# A fitted model's guesses for possibly hypothetical materials (not calculations)

Crystal, Symmetry, System, Functional, Remark, Result
β-AlGa0.75In0.25O3/β-AlGaO3 on a (−201) β-Ga2O3 substrate, -, -, an ML model of a dielectric-dependent hybrid + SOC, this method failed a lab check, valence band offset of β-AlIn0.25Ga0.75O3 with respect to β-AlGaO3 0.14 eV
monoclinic MgPTe, "P2_1/c, No. 14", -, ML-r²SCAN, -, heat of formation -0.58 eV/atom
a-Ge30Si22As12Te30S6 (at.%), -, -, ML-r²SCAN+D3, a learned potential made the glass, predicted energy gap excluding band tails 1.18 eV
a-Ge38As62 (at.%), -, -, an ML model of a learned potential, -, density ρ 4.78 g/cm³
cubic Fe2GeV, "Fm-3m, No. 225", -, ML-r²SCAN, without LO-TO splitting, highest phonon wavenumber at q = 0 (without LO–TO splitting) 273 cm^-1
tetragonal B3Sb5, "I4/mcm, No. 140", "antimony diffusion via vacancies, path: the easiest", ML-r²SCAN on a learned potential's paths, -, migration energy 0.90 eV
monoclinic HfO6Sn3, "P2_1/c, No. 14", -, ML-r²SCAN+U, -, heat of formation -2.25 eV/atom
monoclinic Ag2Al3Ca9Te3, "P2_1/m, No. 11", -, ML-r²SCAN, -, heat of formation -0.79 eV/atom
a-SiO2/a-HfO2 (oxide layer: 75% La + 25% Sc), -, -, ML-r²SCAN, a learned potential made the glass; this method failed a lab check; the HfO2 is largely crystalline, shift in threshold voltage -0.540 V
1L molybdenum ditelluride contacted by molybdenum(100), -, -, ML-r²SCAN+rVV10, -, unrelaxed work of adhesion 2.05 J/m²
cubic Ca6HfS8, "Fm-3m, No. 225", -, ML-r²SCAN, -, G-modulus 38.9 GPa
Ba6Sr2NiAu, Fm-3m, -, ML-r²SCAN, -, bulk modulus K 14.5 GPa
orthorhombic Ba2Cl2CoO6Se2, "Pnnm, No. 58", -, ML-r²SCAN+U, -, G-modulus 24.0 GPa
cubic gadolinium oxyhydride, "P-43m, No. 215", -, ML-r²SCAN, -, direction-averaged phonon thermal conductivity of the isotopically pure crystal at room temperature from the Boltzmann transport equation with r2SCAN 23.8 W/m·K
monoclinic Al3Ni5Sn2Yb5, "Pm, No. 6", -, ML-r²SCAN, -, bulk modulus K 79 GPa
monoclinic PaS6Th2Tl2, "C2/m, No. 12", -, ML-r²SCAN+rVV10, -, mh* 20.1 m₀
amorphous Hf72Al25B3 oxide, -, -, ML-r²SCAN, a learned potential made the glass, low-frequency dielectric constant 16.3
benitoite-type CdKO9P3, -, (11-20) face, an ML model of the study of adsorption in HSE06 (starting from r²SCAN+rVV10's structures), -, Ead of S using HSE06 0.69 eV
orthorhombic CaCd2O3, "Cmc2_1, No. 36", -, ML-GW (G0W0 from r²SCAN), -, predicted E_gap 2.61 eV
monoclinic Ac2BaIn8Mg6Te22, "C2, No. 5", (10-3) face, ML-r²SCAN+rVV10, -, ionisation energy 5.42 eV
orthorhombic N4Sm3Th, "Pmm2, No. 25", (001) face, ML-r²SCAN, -, surface energy 1.02 J/m²
gallium antimonide/In0.5Ga0.5As0.8125P0.1875 on a (001) GaSb substrate, -, -, ML-HSE06 + SOC, this method failed a lab check, valence band offset of GaSb with respect to In0.5Ga0.5As0.8125P0.1875 0.41 eV
Ga0.6875Al0.3125As/GaSb0.4375As0.5625 on a (001) InP substrate, -, -, ML-HSE06 + SOC, this method failed a lab check, valence band offset of Al0.3125Ga0.6875As with respect to GaAs0.5625Sb0.4375 -0.36 eV
Cu host with Rh solute at T = 700 K, -, -, ML-r²SCAN, -, ΔG_seg (bulk → GB) -0.13 eV